Crystal  Space group  System  Method  Remark  Result
orthorhombic Cu2V2O7 (copper vanadium oxide)  Cmcm, no. 63  (112) surface, from the bulk band edges  ML-HSE06  -  ionisation energy 8.54 eV
La5Ni2Rh  I4/mcm  -  ML-r²SCAN  -  estimated energy band gap 0.00 eV
rhombohedral Na3AuTe2 (sodium gold telluride)  R-3c, no. 167  -  ML-r²SCAN  -  ε_∞ (r2SCAN) 4.85
rhombohedral LaTeF  R-3m, no. 166  fluorine vacancy  ML-HSE06  further charges may be stable  (0/−) defect level above the top of the valence band 2.13 eV
triclinic Cd5Zn7Se8S4  P1, no. 1  -  ML-r²SCAN  -  electron band mass 0.148 m_e
P-3m1 SnSe2(0001)/Fd-3m Si(100) heterostructure, coincidence cell 3  -  -  ML-r²SCAN+rVV10 with HSE06 band edges  -  valence band offset (SnSe2 relative to Si) -0.26 eV
Sn0.62Hf0.18Al0.14Zn0.06O1.87 glass  -  -  ML-r²SCAN+rVV10  a learned potential made the glass  density 6.75 g/cc
Zn4MnS5  Cm  Mn migration by the interstitial mechanism, charge: 2, path: the easiest  ML-HSE06 on a learned potential's paths  -  migration barrier 1.00 eV
Ca3PbS4  C2/m  Se on S's site  an ML model of the study of a defect (r²SCAN, against HSE06's band edges, with one trapped carrier's self-interaction removed)  further charges may be stable  ΔE_f of the defect at midgap under optimal growth conditions for its formation 0.15 eV
ScAl3C3  P63/mmc  Zr on Sc's site, in the growth that favours it most  ML-r²SCAN with HSE06 band edges  further charges may be stable  E_form (E_F at midgap) -0.25 eV
orthorhombic AuScSnSe3 (gold scandium tin selenide)  Pnma, no. 62  -  ML-r²SCAN+rVV10  -  hole effective mass 0.47 m_e
S0.79Ga0.11Sb0.1 glass  -  -  ML-r²SCAN+D3  a learned potential made the glass  formation energy -0.15 eV/atom
InxAl1−xP (x = 0.875)–ZnxMg1−xSe (x = 0.1875) heterointerface on a (001) InAs substrate  -  -  ML-HSE06+SOC  this method failed a lab check  valence band offset (In0.875Al0.125P relative to Zn0.1875Mg0.8125Se) 1.09 eV
monoclinic Y-Ru-Zn compound Y4RuZn  C2/c, no. 15  -  ML-r²SCAN  -  E_f -0.27 eV/atom
dolomite-type BaSn(BO3)2  -  -  ML-HSE06  -  high-frequency dielectric constant 2.96
TiAl(101)/Nb2O5(111) (B-type pentoxide structure) interface  -  -  ML-r²SCAN+rVV10 with HSE06 band edges  -  n-type SBH 0.26 eV
ScW2O7F  P2/c  -  ML-r²SCAN  -  hole effective mass 3.2 m_e
monoclinic TiH5Br4Cl4  Pm, no. 6  -  ML-r²SCAN+U  -  electron band mass 18.9 m_e
AlxGa1−xAs (x = 0.0625)–AlxGa1−xAs (x = 0.5625) heterointerface on a (110) Al0.5Ga0.5P substrate  -  -  ML-HSE06+SOC  this method failed a lab check  conduction band offset (Al0.5625Ga0.4375As relative to Al0.0625Ga0.9375As) -0.19 eV
R-3m Ba3Nb2O8(01-12) on I4/m Ga2Te5(121), fit 3  -  -  ML-r²SCAN+rVV10  this method failed a lab check  work of separation 0.69 J/m2
1L-arsenene contacted by Bi(0001)  -  -  ML-r²SCAN+rVV10 with HSE06 band edges  this method failed a lab check  n-type SBH 0.52 eV
trigonal Zr2SnO6 (zirconium tin oxide)  P321, no. 150  -  ML-r²SCAN+rVV10  -  hole effective mass 5.5 m_e
C9H16ClNO5  P-1  -  ML-r²SCAN+rVV10  -  incompressibility 14.9 GPa
tetragonal Cu3NbTe4 (copper niobium telluride)  P-42m, no. 111  (100) surface, from the bulk band edges  ML-HSE06  -  ionisation energy 4.75 eV